Estimates, from a fitted model

For each compound: ML-estimated bandgap [eV]; ML-estimated atomic volume Ω [Å³]
Cs2.7K0.3As: 0.90 43.4
Cs3Bi1.82Sb0.18Br9: 2.56 38.5
Be1.4Zn1.6Sb2: 0.54 20.7
BaGd2Pt4S11: 1.13 21.0
Al0.64In0.13Ga0.23N0.96As0.04: 3.76 11.58
Sn0.96Co0.04O2: 3.69 11.77
Cs2TeSe8: 1.59 33.6
BaAl2GeS6: 3.53 23.3
In0.16Ga0.84Cu0.78Se2: 1.50 22.6
Cd0.2In2.4Ag0.4Te2.8O1.2: 0.98 27.9
Sn0.2Te0.8Pb0.8S0.2: 0.19 31.6
Pr2Co3SnPdO10: 1.37 11.88
Ba0.96Sr0.04Ge2Se5: 2.07 29.0
LuScFe1.84Al0.16O6: 1.99 11.29
CdAg2GeSe4: 1.42 25.8
BaLa1.6Cr0.4ZnO5: 2.93 14.65
R-3m Ba2Zn0.4Ni1.6Fe12O22: 1.84 11.66
CsLi0.45W1.55O6: 3.74 15.89
K3Ga3Zr7S20: 2.32 24.3
Cs0.7Rb0.3Hg2Br5: 2.99 34.6
Eu3LuSe6: 1.05 25.9
CsH3Se2O5.95N0.05: 4.61 14.75
Nd1.9Sm0.1Se3: 1.77 25.9
Pb0.78Ca0.22S: 1.18 25.6